Estimated by a model fitted to DFT

wurtzite GaN, Be–Sn defect pair ($\mathrm{Be_{i}}$–$\mathrm{Sn_{Ga}}$) | estimated HSE06 | binding energy (neutral defects, > 0 is attractive): 0.06 eV
monoclinic HfO$_{2}$, Cu–W defect pair ($\mathrm{Cu_{i}}$–$\mathrm{W_{Hf}}$) | ML-HSE06 (remark: shallow levels aren't counted) | trap depth E$_{c}$ − E$_{t}$ (0/-1): 0.83 eV
tetragonal ZrO$_{2}$ (#137), $\mathrm{Mn_{i}}$ migration, 2+ charge state | ML-predicted HSE06 | migration barrier: 2.2 eV
Al2O3 (R-3c), Sr migration by the vacancy mechanism, corundum, on Al's site, paired with a vacancy of Al, charge -4 | ML-predicted r²SCAN | migration barrier: 2.68 eV
ZnGaInO$_{4}$ (#10), W–Mn defect pair (WIn–MnZn), ordered alloy | ML-HSE06 (remark: shallow levels aren't counted) | trap level E$_{t}$ − E$_{v}$ (+3/+2): 1.91 eV
rock-salt MgO (#225), $\mathrm{Na_{i}}$ migration, 1+ charge state | ML-estimated r²SCAN | migration barrier: 1.12 eV
SiC (P63mc), Mo migration by the vacancy mechanism, 4H, on C's site, paired with a vacancy of C, charge -1 | ML-r²SCAN | migration barrier: 4.16 eV
wurtzite AlN (#186), Y–La defect pair (YAl–LaAl) | estimated HSE06 (remark: shallow levels aren't counted) | trap level E$_{t}$ − E$_{v}$ (+1/0): 0.58 eV